{"formula": "gallium iridium arsenide (GaIrAs)", "sg": "F-43m, cubic", "xc": "ML-r2SCAN", "remark": "without LO-TO splitting", "highest phonon wavenumber at q = 0 (without LO–TO splitting) [1/cm]": 199}
{"formula": "strontium yttrium chromium oxide (Sr2YCrO5)", "sg": "P4/nmm, tetragonal", "xc": "ML-r2SCAN", "remark": "without LO-TO splitting", "highest phonon wavenumber at q = 0 (without LO–TO splitting) [1/cm]": 740}